Approximate values from a learned model for possibly hypothetical materials (not calculations):

[ML-r²SCAN] LiRh5S8 in F-43m, temperature: 300 K: median vg of heat-carrying phonons = 2.47 km s⁻¹
[ML-r2SCAN+U] magnesium metaphosphate in C2/c, temperature: 300 K: median vg of heat-carrying phonons = 3.45 km s⁻¹
[ML-r²SCAN] MgZnTi2O6 in C2/c, temperature: 300 K: median vg of heat-carrying phonons = 3.45 km s⁻¹
[ML-r2SCAN+rVV10] GeBAsF8 in R32, temperature: 300 K: median vg of heat-carrying phonons = 1.71 km s⁻¹
[ML-r2SCAN+rVV10] Cs2PuBr2Cl4 in I4/mmm, at 300 K: median vg of heat-carrying phonons = 1.32 km s⁻¹
[ML-r2SCAN+U] Mg2Ni2W2O11 in Pnna, temperature: 300 K: median vg of heat-carrying phonons = 2.86 km s⁻¹
[ML-r²SCAN] SnSi7 in P-43m, temperature: 300 K: median vg of heat-carrying phonons = 3.57 km s⁻¹
[ML-r2SCAN+U] ZnWTeO6 in P42nm, at 300 K: median vg of heat-carrying phonons = 2.26 km s⁻¹
[ML-r2SCAN+rVV10] Mo5O14Cl2 in P21, temperature: 300 K: median vg of heat-carrying phonons = 2.25 km s⁻¹
[ML-r²SCAN] Ba2Sr4Sc2SO14 in P-3m1, temperature: 300 K: median vg of heat-carrying phonons = 2.81 km s⁻¹
[ML-r²SCAN] Re4Si7 in Pnma, temperature: 300 K: median vg of heat-carrying phonons = 3.36 km s⁻¹
[ML-r2SCAN+rVV10] Sr2MgIn2As4 in C2/m, at 300 K: median vg of heat-carrying phonons = 1.89 km s⁻¹
[ML-r²SCAN] SmGeF7 in Immm, temperature: 300 K: median vg of heat-carrying phonons = 2.58 km s⁻¹
[ML-r2SCAN+rVV10] AgGaSiTe4 in I-4, temperature: 300 K: median vg of heat-carrying phonons = 1.61 km s⁻¹
[ML-r²SCAN] Fr2Zr(BO3)2 in R-3m, at 300 K: median vg of heat-carrying phonons = 2.06 km s⁻¹
[ML-r2SCAN+U+rVV10] KRbPu2Cl10 in Cc, temperature: 300 K: median vg of heat-carrying phonons = 1.28 km s⁻¹
[ML-r2SCAN+rVV10] Ba2SrIn2As3P in C2/m, temperature: 300 K: median vg of heat-carrying phonons = 1.78 km s⁻¹
[ML-r²SCAN] Li5La6B9O25 in P42/nnm, temperature: 300 K: median vg of heat-carrying phonons = 3.13 km s⁻¹
[ML-r²SCAN] ScGaO3 in R-3c, temperature: 300 K: median vg of heat-carrying phonons = 4.01 km s⁻¹
[ML-r2SCAN+rVV10] Li2Cd3SnTe4S2 in I-42m, temperature: 300 K: median vg of heat-carrying phonons = 1.51 km s⁻¹
[ML-r2SCAN+rVV10] Mg2Ca3Se5 in I-4m2, temperature: 300 K: median vg of heat-carrying phonons = 2.33 km s⁻¹
[ML-r²SCAN] GdSbO4 in P2/c, temperature: 300 K: median vg of heat-carrying phonons = 2.85 km s⁻¹
[ML-r²SCAN] Bi2In4S9 in P21/m, at 300 K: median vg of heat-carrying phonons = 1.51 km s⁻¹
[ML-r2SCAN+rVV10] KGeBS4 in P21, temperature: 300 K: median vg of heat-carrying phonons = 2.18 km s⁻¹